Properties predicted by machine learning for possibly hypothetical materials (not calculations).

When the Si(111)/Er<sub>5</sub>Si<sub>3</sub> interface, with interfacial Al is calculated with ML-r2SCAN with HSE06 band edges (remark: this method failed a lab check; 4f levels left out), the electron barrier is 0.34 eV.